According to ML-r²SCAN, Sn₃Sc₇C₂ (Cmmm) has a VLT (10 nm film) of 25.4 %. At the ML-r²SCAN level, MoNbBaKO₆ (Fddd) shows a VLT (10 nm film) of 88 %. At the ML-r²SCAN level, AlHoB₄ (P6/mmm) shows a VLT (10 nm film) of 39.9 %. According to ML-r²SCAN, ScIn2Sn (P4/mmm) has a VLT (10 nm film) of 17.9 %. At the ML-r²SCAN level, Pd₆Ga₄Mn₂CaBa₂ (R3m) shows a VLT (10 nm film) of 39.6 %. At the ML-r²SCAN level, AlCuPtPd (F4̄3m) shows a VLT (10 nm film) of 35.9 %. According to ML-r²SCAN, BiSc₃AsO (P2₁/m) has a VLT (10 nm film) of 36.8 %. At the ML-r²SCAN level, AuRh₂Sc₆ (P3̄1m) shows a VLT (10 nm film) of 32.2 %. According to ML-r²SCAN, CaY3Ni8 (R3m) has a VLT (10 nm film) of 24.9 %. According to ML-r2SCAN+rVV10, Ge₂CoN (P4/mmm) has a VLT (10 nm film) of 30.0 %. According to ML-r2SCAN+rVV10, Hf3In2Te2 (C2/m) has a VLT (10 nm film) of 27.6 %. At the ML-r²SCAN level, AuZn₂Fe₅ (I4/mmm) shows a VLT (10 nm film) of 26.8 %. According to ML-r²SCAN, Zr₄SnC₂Al (P6̄m2) has a VLT (10 nm film) of 29.0 %. At the ML-r²SCAN level, Ni3Te (Immm) shows a VLT (10 nm film) of 30.5 %. At the ML-r²SCAN level, LaNPdSn₂ (I4̄m2) shows a VLT (10 nm film) of 35.6 %. According to ML-r²SCAN, Mg6PtAg2 (P-3m1) has a VLT (10 nm film) of 21.9 %.